At the ML-HSE06 on a learned potential's paths level, v_O migration in cubic Ba2 Mn1 Mo1 O6 (Fm-3m, no. 225) (ion charge: -2, path: the easiest) shows a migration barrier of 0.88 eV. At the ML-r²SCAN level, K2SrP2O7 (C2/c) (remark: without LO-TO splitting) shows a highest phonon wavenumber at q = 0 (without LO–TO splitting) of 1171 1/cm. According to ML-r²SCAN+rVV10, rhombohedral Ba12 Ir1 Pt2 Yb1 (R3m, no. 160) has an estimated E_gap of 0.00 eV. According to ML-r²SCAN with HSE06's shift, non-crystalline Sr0.49W0.21Al0.16B0.14O0.992N0.386 (remark: a learned potential made the glass; this method failed a lab check) has an estimated E_Tauc of 3.93 eV. At the ML-r²SCAN level, Ag and Bi on each other's sites in AgBiMo4O14 (I4) (charge: 0) shows an E_f (close antisite pair) of 0.20 eV. At the ML-HSEsol level, monoclinic Na2 Se6 Sr2 (C2/m, no. 12) shows an estimated E_gap of 1.58 eV. At the ML-r²SCAN level, tetragonal B2 C1 Sc1 (P42/mbc, no. 135) shows an enthalpy of formation of -0.58 eV/atom. According to ML-r²SCAN+rVV10, non-crystalline 75PbO·25ZrO2 (remark: a learned potential made the glass) has a tensile modulus of 39.2 GPa. According to an ML model of a dielectric-dependent hybrid with spin–orbit coupling, the β-Al0.75In0.5Ga0.75O3/β-Al1.25In0.25Ga0.5O3 heterojunction on a (010) β-AlIn0.5Ga0.5O3 substrate (remark: this method failed a lab check) has a hole barrier from β-Al0.75In0.5Ga0.75O3 into β-Al1.25In0.25Ga0.5O3 of 0.16 eV. According to ML-r²SCAN+rVV10 with HSE06 band edges, a cubic BaTe(100)/tetragonal CuInSe2(101) stack has a hole barrier from BaTe into CuInSe2 of -0.15 eV. According to ML-r²SCAN+rVV10, tetragonal BaSe3(100) on a hexagonal Mg(0001) substrate (remark: this method failed a lab check) has a work of separation of 1.78 J/m2. At the ML-r²SCAN level, the (010) surface of La3GaO6 (Cmc21) shows a DFT-r2SCAN adsorption energy of atomic hydrogen of 0.53 eV. According to an ML model of the study of a defect (r²SCAN, against HSE06's band edges), hydrogen at an interstitial site (H_i) in orthorhombic O7 Pa2 Pb2 (Cmmm, no. 65) (remark: further charges may be stable) has a mid-gap defect formation energy in the most favourable chemical-potential limit of 0.42 eV. According to an ML model of an optimally tuned hybrid with spin-orbit coupling, tetragonal Ge1 K2 Te5 (I4/mcm, no. 140) has an estimated E_gap of 0.88 eV. According to ML-r²SCAN+rVV10, cubic Au1 S1 Si1 (P213, no. 198) has a B0 of 103 GPa. According to ML-r²SCAN+rVV10 with HSE06 band edges, fluorine on the tellurium site (F_Te) in orthorhombic In1 Sc1 Te3 (Cmc21, no. 36) (remark: further charges may be stable) has an ε(+/0) − Ev of 0.35 eV. According to ML-r²SCAN, triclinic Al3 Ca2 F1 O6 (P-1, no. 2) has a modulus of elasticity in shear of 51 GPa. At the ML-r²SCAN level, orthorhombic Li1 N1 O4 Pd1 Tl1 (P212121, no. 19) shows an electron band mass of 3.7 m₀. According to ML-r²SCAN, CaLaZn2Si2 (P-3m1) has a B0 of 69 GPa. According to ML-HSE, triclinic C11H13N5O5 (P1, no. 1) has a clamped-ion dielectric permittivity ε(∞) of 2.79. According to ML-HSE, amorphous Si55Al20Mg13Ta12 oxynitride with 26% N (remark: a learned potential made the glass) has an estimated electronic gap counting tail states of 4.00 eV. According to ML-r²SCAN, rhombohedral Cl1 N1 Rb4 (R-3m, no. 166) has a B0 of 13.1 GPa. According to ML-r²SCAN with HSE06 band edges, MgPd on AlGaN2(000-1) (remark: this method failed a lab check) has a Schottky barrier height for electrons of 2.20 eV. According to ML-HSE06 with spin–orbit coupling, the In0.25Ga0.75As0.625P0.375/InxGa1−xP (x = 0.5) heterojunction on a (001) Al0.9375Ga0.0625As substrate (remark: this method failed a lab check) has a hole barrier from In0.25Ga0.75As0.625P0.375 into In0.5Ga0.5P of 0.35 eV. According to ML-r²SCAN, LaSi2 on GaN(000-1) has an interface energy E_int of 0.49 J/m2. According to ML-r²SCAN, the (11-22) facet of hexagonal Ac1 Au4 Sc6 (P-6m2, no. 187) has a surface formation energy of 1.20 J/m2. At the ML model of a dielectric-dependent hybrid with spin–orbit coupling level, the LaAlxSc1−xO3 (x = 0.75)/LaAlO3 heterojunction on a (001) Sr0.5Pb0.5SnO3 substrate (remark: this method failed a lab check) shows an electron barrier from LaAl0.75Sc0.25O3 into LaAlO3 of -0.56 eV. According to ML-r²SCAN, tetragonal La1 Mn4 Si4 Y1 (P4/mmm, no. 123) has an intraband plasma frequency of 1.88 eV. According to ML-HSE06 with spin–orbit coupling, Zn0.6875Cd0.3125Se/In0.0625Ga0.9375As on InP(001) (remark: this method failed a lab check) has an electron barrier from Zn0.6875Cd0.3125Se into In0.0625Ga0.9375As of -0.19 eV. At the ML-HSE level, carbon on the phosphorus site (C_P) in monoclinic Ba1 P3 (C2/m, no. 12) (remark: further charges may be stable) shows an ε(0/-) − Ev of 0.78 eV. At the ML-r²SCAN+rVV10 level, the (10-12) surface of Mg2EuO3 (P-3m1) shows a workfunction of 2.21 eV. At the ML-r²SCAN+rVV10 level, cubic Na2O(110) on a rhombohedral GeSb2Te4(0001) substrate (remark: this method failed a lab check) shows a work of separation of 0.39 J/m2.